Surrogate-model predictions

Task: estimate the ML-estimated r2SCAN+rVV10 result for I4/mcm Zr2Si(001) deposited on I4/m Nb4N5(100).
Answer: interfacial work of separation 3.66 J m-2

Q: What does ML-estimated r2SCAN+rVV10 give for P63/mmc PdTe(10-10) on Fm-3m Pt(110)?
A: The interfacial work of separation is 2.54 J m-2.

Q: What does ML-estimated r2SCAN+rVV10 give for I41md NbAs(001) deposited on I4/mcm TlInTe2(110) (remark: this method failed a lab check: work of separation)?
A: The interfacial work of separation is 2.44 J m-2.

Task: estimate the ML-estimated r2SCAN+rVV10 result for P63/mcm Y5Si3(10-10) on P63/mmc Ru2B3(10-10).
Answer: interfacial work of separation 3.74 J m-2

Q: What does ML-estimated r2SCAN+rVV10 give for F-43m AlSb(110) deposited on F-43m CuCl(110)?
A: The interfacial work of separation is 0.53 J m-2.

Q: What does ML-estimated r2SCAN+rVV10 give for Ni(111) on Ta2O5(110) (B-type pentoxide structure) (remark: this method failed a lab check: a work of adhesion's change between two substrates)?
A: The interfacial work of separation is 1.33 J m-2.

Q: What does ML-estimated r2SCAN+rVV10 give for an Al3Sc(111)/HfGeO4(001) stack (remark: this method failed a lab check: a work of adhesion's change between two substrates)?
A: The interfacial work of separation is 1.49 J m-2.

Q: What does ML-estimated r2SCAN+rVV10 give for P6/mmm YSi2(10-10) deposited on Fm-3m ScSb(100)?
A: The interfacial work of separation is 1.15 J m-2.

Task: estimate the ML-estimated r2SCAN+rVV10 result for Fm-3m Fe3Si(111) deposited on P42/mnm CrO2(101).
Answer: interfacial work of separation 2.81 J m-2

Q: What does ML-estimated r2SCAN+rVV10 give for I41/amd Sn(101) deposited on P4/mmm TiAlN2(001) [rock salt (100)]?
A: The interfacial work of separation is 1.43 J m-2.

Q: What does ML-estimated r2SCAN+rVV10 give for Fm-3m Fe3Al(110) deposited on Pm-3m SrTl(111)?
A: The interfacial work of separation is 1.86 J m-2.

Q: What does ML-estimated r2SCAN+rVV10 give for P212121 As2O5(101) deposited on P-3m1 SrMg2Bi2(0001)?
A: The interfacial work of separation is 2.15 J m-2.

Q: What does ML-estimated r2SCAN+rVV10 give for Pm-3m SrTl(110) deposited on Fm-3m Ir(110)?
A: The interfacial work of separation is 3.09 J m-2.

Q: What does ML-estimated r2SCAN+rVV10 give for Pm-3n V3Sn(110) on F-43m InAs(110) (remark: this method failed a lab check: work of separation)?
A: The interfacial work of separation is 3.27 J m-2.

Task: estimate the ML-estimated r2SCAN+rVV10 result for P4/mmm TaRu(110) deposited on P63/mmc Re(0001).
Answer: interfacial work of separation 5.35 J m-2

Q: What does ML-estimated r2SCAN+rVV10 give for Rh(001) on Ti5Si3(10−10) (Mn5Si3 structure) (remark: this method has passed no lab check, and failed one on pairs that react)?
A: The interfacial work of separation is 5.6 J m-2.

Q: What does ML-estimated r2SCAN+rVV10 give for Fm-3m HfB12(110) on P63/mmc BaAgSb(10-10) (remark: this method failed a lab check: work of separation)?
A: The interfacial work of separation is 1.36 J m-2.

Task: estimate the ML-estimated r2SCAN+rVV10 result for P-43m Cu3TaSe4(100) on P-4m2 Si3Ge(110) [diamond structure (100)].
Answer: interfacial work of separation 1.04 J m-2

Q: What does ML-estimated r2SCAN+rVV10 give for Fm-3m ZrN(100) deposited on P-4m2 CdZnTe2(100) [zincblende (110)] (remark: this method failed a lab check: work of separation)?
A: The interfacial work of separation is 0.83 J m-2.

Q: What does ML-estimated r2SCAN+rVV10 give for P63/mmc Tm(10-11) deposited on C2/m Ni3Sn4(100)?
A: The interfacial work of separation is 3.38 J m-2.

Task: estimate the ML-estimated r2SCAN+rVV10 result for P63/mmc Mg(0001) deposited on Fm-3m Ir(111).
Answer: interfacial work of separation 3.56 J m-2

Task: estimate the ML-estimated r2SCAN+rVV10 result for Pm-3m ScPt(110) deposited on Pnma YScO3(001) (remark: this method failed a lab check: work of separation).
Answer: interfacial work of separation 2.26 J m-2

Task: estimate the ML-estimated r2SCAN+rVV10 result for Pm-3m NiAl(110) deposited on P-3m1 La2O3(0001) (remark: this method failed a lab check: work of separation).
Answer: interfacial work of separation 1.02 J m-2

Task: estimate the ML-estimated r2SCAN+rVV10 result for a Sr(001)/MgWO4(−111) stack (remark: this method failed a lab check: a work of adhesion's change between two substrates).
Answer: interfacial work of separation 1.45 J m-2

Q: What does ML-estimated r2SCAN+rVV10 give for P63/mmc Ti2AlC(0001) on Pm-3m LaPb3(111)?
A: The interfacial work of separation is 2.76 J m-2.

Q: What does ML-estimated r2SCAN+rVV10 give for a Ca(111)/β-silicon nitride-structured Si3N4(0001) stack (remark: this method failed its lab check)?
A: The interfacial work of separation is 2.42 J m-2.

Q: What does ML-estimated r2SCAN+rVV10 give for P63/mmc CuAlO2(10-10) deposited on I-4 Cu2ZnSnS4(100)?
A: The interfacial work of separation is 0.82 J m-2.

Task: estimate the ML-estimated r2SCAN+rVV10 result for P63mc Ru7B3(0001) deposited on F-43m AlP(111)A (remark: this method failed a lab check: work of separation).
Answer: interfacial work of separation 3.72 J m-2

Task: estimate the ML-estimated r2SCAN+rVV10 result for Pm-3m LaAlO3(100) deposited on Fm-3m MgSe(100).
Answer: interfacial work of separation 1.12 J m-2

Q: What does ML-estimated r2SCAN+rVV10 give for a Mo(110)/Ti-terminated Ti3SiC2(0001) stack (remark: this method has passed no lab check, and failed one on pairs that react)?
A: The interfacial work of separation is 4.9 J m-2.

Task: estimate the ML-estimated r2SCAN+rVV10 result for an Ag(001)/Ti-terminated Ti5Si3(10−11) stack (remark: this method has passed no lab check, and failed one on pairs that react).
Answer: interfacial work of separation 2.67 J m-2

Q: What does ML-estimated r2SCAN+rVV10 give for P6/mmm NbAu2(10-11) on P63/mmc NbSe2(0001)?
A: The interfacial work of separation is 1.44 J m-2.